GaSb/In0.75Al0.25As0.75Sb0.25 interface on InAs(001) | ML-HSE06 + spin-orbit coupling (remark: this method failed a lab check) | VBO (first layer relative to the second layer) 0.48 eV
cubic CdIr2Te4 (Fd-3m, no. 227) | ML-r2SCAN+rVV10 | formation enthalpy -0.32 eV per atom
Hf6AuSb2 (P-62m) | ML-r2SCAN | predicted E_gap 0.00 eV
hexagonal Sc3CuGeSe7 (P6_3, no. 173), vacancy on the copper sublattice, in the growth that favours it most | ML-r2SCAN with HSE06 band edges (remark: further charges may be stable) | defect formation energy at mid-gap 0.21 eV
rhombohedral MgTiO3 (R-3, no. 148) | ML-r2SCAN | G 94 GPa
orthorhombic Cs6Sr21Bi2Pb2 (111) (Cmmm, no. 65) | ML-r2SCAN | work function φ 2.25 eV
monoclinic GaAl2As3 (Cc, no. 9), arsenic on the aluminum site | ML-HSE06 (remark: further charges may be stable) | donor level (0/+) above E_v 1.09 eV
monoclinic Rb3VBr2F6 (C2/m, no. 12) | ML-r2SCAN | CBM effective mass 11.5 m0
Cd4NiFe4In6S20 (C2) | ML-r2SCAN | G 18.0 GPa
Ir3Sc on amorphous HfO2 | ML-r2SCAN (remark: a learned potential made the glass) | unrelaxed W_sep 3.38 J/m^2
Bi–Zr–O glass (23.5 at.% Bi, 13.8 at.% Zr and 62.8 at.% O) | ML-r2SCAN+rVV10 (remark: a learned potential made the glass) | mass density (ρ) 7.41 g/cc
interface between In (101) and orthorhombic perovskite-structured YAlO3 (010) | ML-r2SCAN+rVV10 (remark: this method failed a lab check) | W_sep 1.44 J/m^2
RuAl(110) on Li3PO4(010) (lithiophosphate structure) | ML-r2SCAN+rVV10 (remark: this method failed a lab check) | W_sep 0.64 J/m^2
tetragonal Sr4CaAg (P4/mmm, no. 123) | ML-r2SCAN | formation enthalpy -0.07 eV per atom
trigonal SrCa2P2 (P-3m1, no. 164), at 300 K | ML-r2SCAN+rVV10 | phonon thermal conductivity of the isotopically pure crystal 4.2 W/mK
tetragonal LiGaTeS (P-4, no. 81) | ML-r2SCAN+rVV10 | formation enthalpy -0.92 eV per atom
CaO (Pca21), Ru on Ca's site, in the growth that favours it most | ML-r2SCAN+rVV10 with HSE06 band edges (remark: further charges may be stable) | defect formation energy at mid-gap 1.98 eV
tetragonal ZrGeO4 (001) grown on trigonal MgBe2N2 (0001) | ML-r2SCAN+rVV10 (remark: this method failed a lab check) | W_sep 1.00 J/m^2
rhombohedral MnPt3O8 (R3, no. 146), at 300 K | ML-r2SCAN | phonon thermal conductivity of the isotopically pure crystal 44 W/mK
tetragonal V2FeTe4Rh (P4/m, no. 83) | ML-r2SCAN+rVV10 | G 19.4 GPa
monoclinic ZrMn3Zn9 (31-1) (C2/m, no. 12) | ML-r2SCAN | work function φ 4.21 eV
Zr5Ge3/Si (110), with interfacial Ga | ML-r2SCAN | areal energy density of the interface 0.51 J/m^2
trigonal Th3Se2 (0001) (P-3m1, no. 164) | ML-r2SCAN | γ_surf 0.97 J/m^2
GaN with an amorphous Al0.5Nd0.5O1.09N0.27 overlayer | ML-r2SCAN with hybrid band edges (remark: a learned potential made the glass; this method failed a lab check; 4f levels left out) | electron barrier height 1.54 eV
orthorhombic Rb2TiO3 (Cmce, no. 64) | ML-r2SCAN+U | valence-band hole effective mass 7.7 m0
rhombohedral Li6Ca2SnS6 (R-3, no. 148) | ML-r2SCAN+rVV10 | formation enthalpy -1.60 eV per atom
tetragonal BeCdSi2P4 (110) (I-4, no. 82), from the bulk band edges | ML-r2SCAN | IP 5.60 eV
triclinic ordered Ga1.125Al0.875O3 (P1, no. 1) | ML-r2SCAN | valence-band hole effective mass 7.9 m0
NaSmS2 (R-3m), F on S's site | an ML model of the study of a defect (r2SCAN+rVV10, against HSE06's band edges) (remark: further charges may be stable) | ΔE_f of the defect at midgap under optimal growth conditions for its formation -0.33 eV
tetragonal BeGaAlGeN4 (I-4, no. 82) | ML-HSE06 | predicted E_gap 4.41 eV
In0.9375Al0.0625As0.5P0.5/AlP0.5625As0.4375 interface on GaAs(110) | ML-HSE06 + spin-orbit coupling (remark: this method failed a lab check) | VBO (first layer relative to the second layer) 0.80 eV
SiC:H glass (14 at.% Si, 56 at.% C and 30 at.% H, ρ = 2.423 g/cm³) | ML-r2SCAN+rVV10 (remark: a learned potential made the glass) | Young's modulus 213 GPa